Estimates for ideal, clean interfaces

{"formula": "film of Pnma Ca2Sn(001) on Cmcm BaCu4S3(010)", "xc": "surrogate r2SCAN+rVV10", "work of separation [J/m2]": 1}
{"formula": "Ir(001)/CoSi(001) (FeSi structure)", "xc": "surrogate r2SCAN+rVV10", "remark": "this method has passed no lab check, and failed one on pairs that react", "work of separation [J/m2]": 4.66}